Task: estimate the ML-DFT-HSE06 result for the (01-12) surface of GaInF6 (space group R-3) (from the bulk band edges).
Answer: ionization energy 12.1 eV

Q: What does ML-DFT-HSE06 give for the (110) surface of C15H17N3O2 (space group P42/mbc) (from the bulk band edges)?
A: The ionization energy is 5.8 eV.

Task: estimate the ML-DFT-r2SCAN result for double perovskite strontium copper tungstate(101) (from the bulk band edges).
Answer: ionization energy 4.6 eV

Task: estimate the ML-r2SCAN+U result for Fe2Sr3O5(101) (space group Immm) (from the bulk band edges).
Answer: ionization energy 3.1 eV

Task: estimate the ML-r2SCAN+rVV10 result for the (110) surface of NaNH2 (space group P21/m) (from the bulk band edges).
Answer: ionization energy 3.9 eV

Q: What does ML-DFT-r2SCAN give for the (110) surface of HfFeRuSi (space group F-43m) (from the bulk band edges)?
A: The ionization energy is 3.9 eV.

Task: estimate the ML-DFT-HSE06 result for AlAs3O9(100) (space group C2/c) (from the bulk band edges).
Answer: ionization energy 9.9 eV

Task: estimate the ML-DFT-r2SCAN result for the (110) surface of CaYO(BO3) (space group Pnma) (from the bulk band edges).
Answer: ionization energy 5.6 eV